MgZnGe2P4 (No. 82); ML-r2SCAN; average LTC at 300 K excluding isotope scattering, from r2SCAN Boltzmann transport calculations 24.4 W/(m·K)
Sm6MgGe2S14 (P1); ML-r2SCAN+rVV10; average LTC at 300 K excluding isotope scattering, from r2SCAN Boltzmann transport calculations 1.81 W/(m·K)
Ca2ZnAsN (P21/m), at 300 K; ML-r2SCAN; isotopically pure lattice thermal conductivity 4.2 W/(m·K)
MgAl2Te4 (No. 39), T = 300 K; ML-r2SCAN; isotopically pure lattice thermal conductivity 5.0 W/(m·K)
Mg3TeS2 (No. 15), temperature: 300; ML-r2SCAN; average LTC at 300 K excluding isotope scattering, from r2SCAN Boltzmann transport calculations 2.74 W/(m·K)
Cs4BiSb3 (No. 4); ML-r2SCAN; average LTC at 300 K excluding isotope scattering, from r2SCAN Boltzmann transport calculations 0.253 W/(m·K)
Sr3Li3Sb3As2O7 (No. 14), T = 300 K; ML-r2SCAN; isotopically pure lattice thermal conductivity 2.11 W/(m·K)
ordered Zn0.75Mg0.25Se (No. 215), T = 300 K; ML-r2SCAN; isotopically pure lattice thermal conductivity 13.7 W/(m·K)
Eu2ZnP2 (No. 36), temperature: 300; ML-r2SCAN; average LTC at 300 K excluding isotope scattering, from r2SCAN Boltzmann transport calculations 3.5 W/(m·K)
CdSi2P2Cl2 (No. 166), temperature: 300; ML-r2SCAN+rVV10; average LTC at 300 K excluding isotope scattering, from r2SCAN Boltzmann transport calculations 15.5 W/(m·K)
Na2SnTe5 (I4/mcm); ML-r2SCAN+rVV10; average LTC at 300 K excluding isotope scattering, from r2SCAN Boltzmann transport calculations 0.62 W/(m·K)
NaLiCa2B2S6 (No. 14), temperature: 300; ML-r2SCAN; average LTC at 300 K excluding isotope scattering, from r2SCAN Boltzmann transport calculations 0.86 W/(m·K)
HgGeRuO5 (C2/c), at 300 K; ML-r2SCAN; isotopically pure lattice thermal conductivity 4.0 W/(m·K)
SmIn2BiTe6 (No. 2), T = 300 K; ML-r2SCAN+rVV10; isotopically pure lattice thermal conductivity 0.75 W/(m·K)
NdDyO2Se (No. 11), T = 300 K; ML-r2SCAN; isotopically pure lattice thermal conductivity 7.1 W/(m·K)
CuInSnSe4 (I-4); ML-r2SCAN+rVV10; average LTC at 300 K excluding isotope scattering, from r2SCAN Boltzmann transport calculations 4.5 W/(m·K)
BP2 (No. 15); ML-r2SCAN; average LTC at 300 K excluding isotope scattering, from r2SCAN Boltzmann transport calculations 119 W/(m·K)
BaIn(BiO3)F2 (P63/m), at 300 K; ML-r2SCAN; isotopically pure lattice thermal conductivity 1.29 W/(m·K)
Na2Sr4ZrS2O16 (No. 6), T = 300 K; ML-r2SCAN; isotopically pure lattice thermal conductivity 1.00 W/(m·K)
Zn2Zr3O8 (No. 186), T = 300 K; ML-r2SCAN; isotopically pure lattice thermal conductivity 4.8 W/(m·K)
Al4Sb3AsRu4S8 (No. 11); ML-r2SCAN+rVV10; average LTC at 300 K excluding isotope scattering, from r2SCAN Boltzmann transport calculations 11.4 W/(m·K)
Cs2As2O5 (No. 1), temperature: 300; ML-r2SCAN; average LTC at 300 K excluding isotope scattering, from r2SCAN Boltzmann transport calculations 0.53 W/(m·K)
Pr2O2Te (P-3m1), at 300 K; ML-r2SCAN; isotopically pure lattice thermal conductivity 10.7 W/(m·K)
TcTe2 (technetium ditelluride) (No. 2); ML-r2SCAN+rVV10; average LTC at 300 K excluding isotope scattering, from r2SCAN Boltzmann transport calculations 13.2 W/(m·K)